Learned estimates of DFT results for known or invented materials (not simulated directly).

We ran ML-r2SCAN+rVV10 with HSE06 band edges on Rb2Te (111) (Fm-3m) with a TiAl (101) (P4/mmm) overlayer, coincidence cell 2 (remark: this method failed a lab check) and found that its Ec − EF at the interface is 0.4 eV.

When the La0.5Bi0.5GaO3/Sr0.5Ca0.5Zr0.75Ti0.25O3 heterojunction, pseudomorphic on KTa0.5Nb0.5O3(001) is calculated with an ML model of a dielectric-dependent hybrid with spin–orbit coupling (remark: this method failed a lab check), the valence band offset (first layer relative to the second layer) is 1.0 eV.

When LaCuOSe (102) (P4/nmm)/PbS (100) (Fm-3m) is calculated with ML-r2SCAN+rVV10 (remark: this method failed a lab check), the interface separation energy is 0.8 J/m2.

We ran ML-r2SCAN+rVV10 on SrMnO3 (111) (Pm-3m)/Ge (100) (Fd-3m) (remark: this method failed a lab check) and found that its interface separation energy is 2.1 J/m2.

When the NbRh2(001) surface [I4/mmm, no. 139] is calculated with ML-r2SCAN+D3, the E_vac − EF is 4.4 eV.

We ran ML-r2SCAN with HSE06 band edges on the Ni2P/AlGaN2 (10-10) interface (remark: this method failed a lab check) and found that its Ec − EF at the interface is 1.7 eV.

When Pd2B on Si(111) is calculated with ML-r2SCAN with HSE06 band edges (remark: this method failed a lab check), the Ec − EF at the interface is 0.6 eV.

We ran an ML model of a dielectric-dependent hybrid with spin–orbit coupling on the β-AlGaO3/β-Al0.75In0.25GaO3 heterojunction, pseudomorphic on β-Al0.5In0.25Ga1.25O3(−201) (remark: this method failed a lab check) and found that its valence band offset (first layer relative to the second layer) is -0.2 eV.

When TiNi9Ge2 [P4/mmm, no. 123] is calculated with ML-r2SCAN, the formation energy is -0.3 eV/atom.

When β-AlIn0.5Ga0.5O3/β-Al1.5In0.5O3 on β-Al0.5Ga1.5O3(010) is calculated with an ML model of a dielectric-dependent hybrid with spin–orbit coupling (remark: this method failed a lab check), the conduction band offset (second layer relative to the first layer) is 0.8 eV.

We ran ML-r2SCAN+rVV10 on Sm3TaO4Br6 [P63/m, no. 176] and found that its formation energy is -2.8 eV/atom.

When Ti2H3N2 [P63/mmc, no. 194] is calculated with ML-r2SCAN, the predicted band gap is 0.0 eV.